Estimated by a model fitted to DFT

tetragonal CoPt(001) on a tetragonal Nb₅Ge₃(110) substrate; estimated r²SCAN+rVV10; work of separation (WoS): 4.95 J/m^2
tetragonal TiAl(101) on a rhombohedral RbDyS₂(10-14) substrate; estimated r²SCAN+rVV10 (remark: this method failed a lab check: work of separation); work of separation (WoS): 1.37 J/m^2
hexagonal Mg(0001) on a tetragonal ZnSnP₂(100) substrate; estimated r²SCAN+rVV10 (remark: this method failed a lab check: work of separation); work of separation (WoS): 1.05 J/m^2
orthorhombic HfSi(210) on a cubic HoMg(100) substrate; estimated r²SCAN+rVV10; work of separation (WoS): 2.48 J/m^2
cubic TbMg(100) on a cubic Na(100) substrate; estimated r²SCAN+rVV10; work of separation (WoS): 0.9 J/m^2
cubic LaPb₃(100) on a tetragonal AgYTe₂(001) substrate; estimated r²SCAN+rVV10 (remark: this method failed a lab check: work of separation); work of separation (WoS): 0.88 J/m^2
P2/c ScNbO4(010) on P21/c Sr2B2O5(100); estimated r²SCAN+rVV10; work of separation (WoS): 0.82 J/m^2
Fm-3m HfN(100) on Fm-3m NaH(100); estimated r²SCAN+rVV10 (remark: this method failed a lab check: work of separation); work of separation (WoS): 0.62 J/m^2
cubic SrTl(111) on a hexagonal MoS₂(0001) substrate; estimated r²SCAN+rVV10 (remark: this method failed a lab check: work of separation); work of separation (WoS): 1.13 J/m^2
P4/mmm CuAu(101) on Fm-3m Th(111); estimated r²SCAN+rVV10; work of separation (WoS): 3.02 J/m^2
hexagonal MoC(10-10) on an orthorhombic BaZnF₄(010) substrate; estimated r²SCAN+rVV10 (remark: this method failed a lab check: work of separation); work of separation (WoS): 0.44 J/m^2
Fm-3m Rh(110) on R-3m Sr2NBr(10-14); estimated r²SCAN+rVV10 (remark: this method failed a lab check: work of separation); work of separation (WoS): 1.78 J/m^2
cubic Li(110) on a monoclinic La₂SiO₅(010) substrate; estimated r²SCAN+rVV10 (remark: this method failed a lab check: work of separation); work of separation (WoS): 0.97 J/m^2
hexagonal Mo₂GaC(0001) on a cubic Cu₃Au(110) substrate; estimated r²SCAN+rVV10; work of separation (WoS): 4.02 J/m^2
P-3m1 Ta2C(10-10) on I4/mcm Nb5Ge3(110); estimated r²SCAN+rVV10; work of separation (WoS): 6.37 J/m^2
I4/m Ti4O5(001) on I4/mcm TiSb2(110); estimated r²SCAN+rVV10; work of separation (WoS): 1.67 J/m^2
hexagonal Hf₅Al₃N(10-10) on a tetragonal CuAlSe₂(110) substrate; estimated r²SCAN+rVV10 (remark: this method failed a lab check: work of separation); work of separation (WoS): 1.61 J/m^2
cubic PrHg(111) on a cubic CdTe(111)A substrate; estimated r²SCAN+rVV10 (remark: this method failed a lab check: work of separation); work of separation (WoS): 1.69 J/m^2
hexagonal TiB₂(0001) on a tetragonal AgTcO₄(101) substrate; estimated r²SCAN+rVV10 (remark: this method failed a lab check: work of separation); work of separation (WoS): 5.13 J/m^2
P4/mmm MnIr(110) on P63/mmc V2AlC(10-10); estimated r²SCAN+rVV10; work of separation (WoS): 3.19 J/m^2
orthorhombic NdRhO₃(100) on a tetragonal Ga₂Te₅(101) substrate; estimated r²SCAN+rVV10; work of separation (WoS): 1.25 J/m^2
P31c Ge3N4(10-10) on Fm-3m SrF2(110); estimated r²SCAN+rVV10; work of separation (WoS): 1.24 J/m^2
hexagonal Ti₅Si₃(10-10) on a hexagonal ZrTe(10-11) substrate; estimated r²SCAN+rVV10; work of separation (WoS): 2.89 J/m^2
cubic Mo(100) on a monoclinic Ta₂Se₃(10-1) substrate; estimated r²SCAN+rVV10; work of separation (WoS): 2.12 J/m^2